Predictions of a model fitted to DFT for possibly hypothetical materials (not calculations).

With ML-r²SCAN+U+rVV10, we obtain for BiKBr₃ (No. 12) a bulk over shear modulus of 2.62.

Calculations on Sn₂Ga₃NiScY₂ (No. 38) with ML-r2SCAN yield a bulk over shear modulus of 2.14.

With ML-r2SCAN, we obtain for Sn₅Hf₃ (No. 47) a bulk over shear modulus of 2.24.

Calculations on PaCoSrO₅ (No. 15) with ML-r²SCAN+U yield a bulk over shear modulus of 2.66.